formula  symmetry  system  theory  remark  result
La<sub>2</sub>O<sub>6</sub>W  Pca2<sub>1</sub>, orthorhombic  neutral oxygen vacancy, O-rich conditions  ML-r2SCAN meta-GGA  -  defect formation energy 5.28 eV
B<sub>3</sub>Li<sub>6</sub>O<sub>9</sub>Y  P2<sub>1</sub>/c, monoclinic  (110) slab, from the bulk band edges  ML-r2SCAN meta-GGA  -  valence band maximum below the vacuum level 5.75 eV
Ag<sub>2</sub>CaSi<sub>4</sub>  I4/mmm, tetragonal  -  ML-r2SCAN meta-GGA  -  estimated energy band gap 0.00 eV
BiGaS<sub>3</sub>  Pnma, orthorhombic  antisite gallium on the bismuth sublattice, at the chemical potential limit most favorable to the defect  ML-r2SCAN+rVV10 with HSE06 band edges  further charges may be stable  energy of defect formation with the Fermi level at the gap centre 1.00 eV
In<sub>2</sub>N<sub>4</sub>SiZn  I-42m, tetragonal  -  ML-r2SCAN+rVV10  -  bulk modulus 175 GPa
ordered LaNi<sub>2</sub>Sn<sub>1.5</sub>Ge<sub>0.5</sub>  P-4m2, tetragonal  -  ML-HSE06 hybrid DFT  -  estimated energy band gap 0.00 eV
Fe3Ti(PO4)4  Pm  -  ML-r2SCAN+U  -  shear elastic modulus 51 GPa
98.5HfO<sub>2</sub>–1.5Y<sub>2</sub>O<sub>3</sub> glass (mol%)  -  -  ML-r2SCAN meta-GGA  a learned potential made the glass  DC dielectric constant 19.2